Predictions of a model fitted to DFT for possibly hypothetical materials

| crystal | space group | theory | result |
|---|---|---|---|
| Sc6Ga3CoGe10 | Imm2 | ML-r²SCAN | longitudinal wave speed cL 5.30 km s⁻¹ |
| Lu2SiSe | R-3m | ML-r²SCAN | R(650 nm) 40.0 % |